Note: every value here is a machine-learned estimate of the named method's result; none was calculated or measured. Some random noise has been added.

The value we adopt for the ML-predicted HSE06 E_bind (neutral pair from neutral constituents, energy cost of separating the pair) of a defect pair of antimony at the tellurium position and the scandium interstitial in zinc blende CdTe (F-43m) is 2.3 eV.
We report the ML-predicted r²SCAN+rVV10 separation energy per unit area (after relaxation, impurity kept on the side that minimizes the energy) for Rh(111) on MgO(110) with boron at 0.40 monolayer coverage where the two meet (remark: this method failed a lab check: a work of adhesion's change between two substrates) as about 3.01 J/m^2.
With ML-predicted r²SCAN+rVV10, the relaxed work of separation (cost per unit area of detaching the film, with the impurity on the more favourable face) for Al(001) on rutile-type TiO2(110) with 1 ML of aluminum between them (remark: this method failed a lab check: a work of adhesion's change between two substrates) is about 1.59 J/m^2.
The ML-predicted HSE06 prediction for the binding energy (neutral defects, energy released on pairing) of Zn replacing Si neighboring In replacing Si in hafnon (hafnium silicate) is -0.1 eV.
Turning to interstitial Ag next to interstitial vanadium in wurtzite BeO (P63mc), the ML-predicted HSE06 binding energy (neutral defects, isolated defects minus complex) amounts to about 0.1 eV.
At the ML-predicted HSE06 level, the binding energy (positive if they attract) (between neutral defects) for Cu_i-Re_Si in elemental silicon is 1.71 eV.
The ML-predicted r2SCAN result for the segregation energy per atom (most stable interface position minus a position inside the semiconductor) of a single molybdenum interstitial at the interface between VN (rock salt) and Si(110) (remark: an idealized interface) is -0.3 eV.
The ML-predicted r2SCAN value of the minimum segregation energy (interface minus semiconductor interior, at the most favourable site) for tellurium at a site normally held by Ge where CuZn (relaxed from COD 9008814) meets Ge(111) (remark: an idealized interface) is about -1.2 eV.
The relaxed interfacial work of separation that ML-predicted r²SCAN+rVV10 assigns to an interface holding an amount of nitrogen equivalent to 0.44 ML between Cr(110) and NiGe(210) (remark: this method has passed no lab check, and failed one on pairs that react) is 1.83 J/m^2.
The predicted binding energy (positive if they attract) (between neutral defects) for the Pt–Sc complex (Pt_{i}–Sc_{Si}) in zincblende GeSi (long-range-ordered alloy), using ML-predicted HSE06, is 1.85 eV.
The predicted relaxed work of separation for Cr(110)/WB(112) with 6.5 atoms/nm² of chromium between film and substrate (remark: this method has passed no lab check, and failed one on pairs that react), using ML-predicted r²SCAN+rVV10, is about 3.5 J/m^2.
Applied to the interface between Ag(001) and MgF2(100) containing an amount of chlorine equivalent to 0.50 ML (remark: not checked against measurements), ML-predicted r2SCAN gives the film-substrate work of separation (including relaxation, with the impurity remaining on the surface where it is more stable) as 0.1 J/m^2.
For reference, the ML-predicted HSE06 interstitial binding energy (relative to the existing neutral cluster and a distant neutral interstitial, positive if bound) for diamond-cubic germanium (Fd-3m, no. 227) containing chromium at an interstitial site attached to a single As3V defect is 2.87 eV.
ML-predicted r2SCAN | iron at an interstitial site at the interface that Ge(110) forms with Tl (hcp) (remark: an idealized interface) | best-site segregation energy (interface minus semiconductor interior) | -1.08 eV
The ML-predicted r2SCAN functional places the segregation energy per dopant atom for a single selenium atom replacing Ge at the interface between ScSi (CrB type) and Ge(110) (remark: an idealized interface) at -2.48 eV.
ML-predicted HSE06 predicts the pairing energy (energy cost of separating the pair) for neutral pair from neutral constituents for the Ta_Ge-Se_Si complex in zinc-blende Si₀.₅Ge₀.₅ (F4̄3m, No. 216, long-range-ordered alloy) to be 1.22 eV.
Density functional theory with ML-predicted r2SCAN puts the interfacial work of separation (both surfaces relaxed, impurity retained by the one that binds it more strongly) for the Ta(110)/TiAl-terminated Ti3AlN(001) stack with 0.56 ML of chromium between the layers (remark: not checked against measurements) at 3.8 J/m^2.
According to ML-predicted HSE06, the pairing energy (neutral defects, isolated defects minus complex) for the Zn-Pd pair (Zn$_{\mathrm{Hf}}$–Pd$_{\mathrm{i}}$) in hafnon (hafnium orthosilicate) equals 6.7 eV.
